Values estimated by a neural network for materials that may not exist (not calculations):

ML-DFT (r2SCAN) run on Y₂Au₃ZnGe₄ in P-4m2 finished: luminous transmittance of a 10 nm thick film = 19.4 %
ML-r2SCAN+U run on Ba₂WO₄ in Immm finished: T_Debye = 360 K
ML-DFT (r2SCAN) run on Ti₂Fe₂Co₆Pt₃Rh₃ in Im-3m finished: magnitude of the spin polarization at the Fermi level = 47.1 %
ML-DFT (r2SCAN) run on Sr₂PtAu₃Ge₄ in P-4m2 finished: reflectivity at the dip wavelength = 39.7 %
ML-DFT (r2SCAN) run on ZrHf₂Ni in P4/mmm finished: interconnect figure of merit ρλ = 12.1 ×10⁻¹⁶ Ω m²
ML-DFT (r2SCAN) run on Na₂SiOS₂ in P2₁/c finished: largest gap in the vibrational density of states (VDOS) = 229 1/cm
ML-DFT (r2SCAN) run on LaWMoSi₂C in Pmmm finished: V/N = 16.3 Å^3/atom
ML-r2SCAN+rVV10 run on BaCa2P2 in P-3m1, (10-11) surface finished: predicted Eg,surf = 1.76 eV